Formula; Theory; Remark; Work of separation per unit area [J/m²]
MAX-phase Ti₂GaN(0001) with a cubic LaSb(100) overlayer; ML-r²SCAN+rVV10; this method failed a lab check; 2.40
monoclinic HfTe₃(001) with a hexagonal Hf(0001) overlayer; ML-r²SCAN+rVV10; this method failed a lab check; 2.15
orthorhombic PdSe₂(001) with a tetragonal LaCuOSe(100) overlayer; ML-r²SCAN+rVV10; this method failed a lab check; 0.57
tetragonal V₈N(110) with an orthorhombic YSi(001) overlayer; ML-r²SCAN+rVV10; this method failed a lab check; 3.30
tetragonal TeO₂(101) with a half-Heusler LiAlGe(110) overlayer; ML-r²SCAN+rVV10; this method failed a lab check; 1.53
D019 Ti₃Al(0001) with a CsCl-type TiRe(110) overlayer; ML-r²SCAN+rVV10; this method failed a lab check; 5.53
orthorhombic ZrGeTe₄(010) with a cubic Ge(110) overlayer; ML-r²SCAN+rVV10; this method failed a lab check; 0.58
orthorhombic Sr₃As₄(010) with a cementite-type Cr₃C(010) overlayer; ML-r²SCAN+rVV10; this method failed a lab check; 2.79
Fm-3m NiSi2(111) on Pnnm PtGe2(110); ML-r²SCAN+rVV10; this method failed a lab check; 1.69
tetragonal ZnF₂(100) with an orthorhombic P(010) overlayer; ML-r²SCAN+rVV10; this method failed a lab check; 0.24
Pnma NiGe(001) on C2/m AlNbO4(001); ML-r²SCAN+rVV10; this method failed a lab check; 0.65
Fd-3m Bi2Ir2O7(111) on I4/mcm Zr2Ni(101), fit 4; ML-r²SCAN+rVV10; this method failed a lab check; 5.25
tetragonal BaAu₂O₄(112) with a cubic CaO(100) overlayer; ML-r²SCAN+rVV10; this method failed a lab check; 1.24
cubic Rb₂S(110) with a monoclinic LaTaO₄(100) overlayer; ML-r²SCAN+rVV10; this method failed a lab check; 0.80
I41/amd Sn(110) on P-421m BaS3(001), fit 3; ML-r²SCAN+rVV10; this method failed a lab check; 0.71
cubic BeSe(110) with an orthorhombic CaTiO₃(100) overlayer; ML-r²SCAN+rVV10; this method failed a lab check; 1.44